Estimated by a model fitted to DFT

## FeSe2(010) (Pnnm) on a CuAlO2(01-12) (R-3m) substrate
ML-predicted r2SCAN+rVV10 results
separation work: 0.47 J m-2

## ZrRu(100) (Pm-3m) on a NiB(110) (Cmcm) substrate
ML-predicted r2SCAN+rVV10 results
separation work: 4.19 J m-2

## KPrO2(10-14) (R-3m) on a BaS(100) (Fm-3m) substrate
ML-predicted r2SCAN+rVV10 results
separation work: 0.39 J m-2

## Cd(0001) (P63/mmc) on a BiCuS2(001) (Pnma) substrate
ML-predicted r2SCAN+rVV10 results
remark: this method failed a lab check: work of separation
separation work: 0.57 J m-2